# Properties predicted by machine learning

ML-r2SCAN gives InAlAs₂(001) with a ScB₂ overlayer an interface energy of 0.95 J/m². ML-r2SCAN predicts that Sc₂ZrTaN₅ (Cm, #8) has an estimated band gap of 1.10 eV. ML-HSE06 predicts that SrCaBrClF₂ (P-1, #2) has an estimated band gap of 6.47 eV. an ML model of a dielectric-dependent hybrid + SOC gives SrZr₀.₅Ti₀.₅O₃/YInO₃, strained to SrTiO₃ (001) (remark: this method failed a lab check) a hole barrier from the first layer into the second of -0.39 eV. ML-r2SCAN gives the (0 1 0) surface of LaCuSeS (P2₁/c, #14) a surface energy of 0.68 J/m². ML-HSE06 + SOC predicts that ZnTe/Zn₀.₄₃₇₅Mg₀.₅₆₂₅Se, strained to InP (110) (remark: this method failed a lab check) has a hole barrier from the first layer into the second of 1.56 eV. ML-HSE06 gives antimony on the tin site (SbSn) in SrSnO₃ (R-3, #148) (remark: further charges may be stable) a transition level above valence band (+1/0) of 4.24 eV. ML-r2SCAN gives Mg on 3C-SiC(110) an interface energy of 1.70 J/m². ML-r2SCAN gives Y₄AuCSb (Cmcm, #63) a resistivity at 300 K of 115 μΩ cm. an ML model of the study of adsorption in HSE06 (starting from r2SCAN's structures) predicts that the (1 0 2) surface of BeCN₂ (I-42d, #122) has an adsorption energy of H by HSE06 of 1.05 eV. ML-r2SCAN+rVV10 with HSE06 band edges predicts that the hexagonal BaAg₅(10-10)/cubic Ge(111) contact (remark: this method failed a lab check) has an electron barrier of 0.64 eV. ML-r2SCAN+rVV10 with HSE06 band edges gives lithium on the cadmium site (LiCd) in Cd₃SeS₂ (Fdd2, #43) (at the defect's most favorable μ limit) (remark: further charges may be stable) a formation energy with Fermi level in mid gap of 0.45 eV. ML-BEEF-vdW, on RPBE's structures gives the (112) surface of UMn2Ge2 (I4/mmm) an adsorption energy of S by BEEF-vdW of -1.92 eV. ML-r2SCAN+U gives the (1 0 0) surface of DyFeWO₆ (Pna2₁, #33) a surface energy of 1.15 J/m². ML-r2SCAN+rVV10 with HSE06 band edges predicts that rock-salt LiI(100) on a tetragonal BaTiO₃(100) substrate has a valence offset (film less substrate) of 2.14 eV. ML-r2SCAN gives amorphous Ga87Mg13 oxynitride with 9% N (remark: a learned potential made the glass) an estimated gap with tail states of 2.77 eV. ML-HSE06 + SOC gives Al₀.₈₁₂₅Ga₀.₁₈₇₅P/GaP, strained to GaAs (001) (remark: this method failed a lab check) a hole barrier from the first layer into the second of -0.50 eV. ML-r2SCAN gives a-Mo₇₂Si₂₈ (density 2.861 g/cm³) (remark: a learned potential made the glass) a static dielectric constant of 17.6. ML-PBEsol+U gives LuRuO₃ (Pnma, #62) a static permittivity of 20.4. ML-r2SCAN+D3 gives non-crystalline Ge₃₆As₂₄S₄₀ (remark: a learned potential made the glass) a formation energy of -0.10 eV/atom. ML-r2SCAN predicts that Cs₄Zn₆SeS₇ (P-1, #2) (temperature: 300) has a mean lattice thermal conductivity with one isotope of each element at 300 K by the Boltzmann equation in r2SCAN of 0.72 W/(m K). ML-r2SCAN gives the (1 1 0) surface of OZr₂C₄ (I-42d, #122) a work function of 3.94 eV. ML-r2SCAN predicts that Ba₂MnGeS₄ (Pmn2₁, #31) has a hole mass of 2.20 m_e. ML-r2SCAN predicts that S at infinite dilution in Si (I4₁/amd, #141) has a heat of solution from its element of 0.10 eV. ML-r2SCAN+rVV10 gives 1T'-MoTe₂(001)/β′-NbRu(101) (remark: this method failed a lab check) a work of separation of 1.63 J/m². an ML model of the study of adsorption in HSE06 (starting from r2SCAN's structures) gives the (0001) surface of Fe₂Al₅ (P6₃/mmc, #194) an adsorption energy of CO by HSE06 of -1.25 eV. ML-r2SCAN with HSE06 band edges predicts that interstitial N in Mg2AlAsN4 (R3) (remark: further charges may be stable) has a transition level above valence band (+1/0) of 1.33 eV. ML-r2SCAN predicts that MoIrTe4 (P2/m) has a plasma frequency of 2.26 eV. ML-HSE06 gives RuN3Cl2 (P-1) an electronic permittivity of 3.52. ML-r2SCAN predicts that K₂Rb₃TeFe₆ (P1, #1) has an estimated band gap of 0.00 eV. ML-r2SCAN with HSE06 band edges predicts that an interstitial zinc atom (Znᵢ) in AgGeSiP₃ (Cm, #8) (at the defect's most favorable μ limit) (remark: further charges may be stable) has a formation energy with Fermi level in mid gap of 2.64 eV.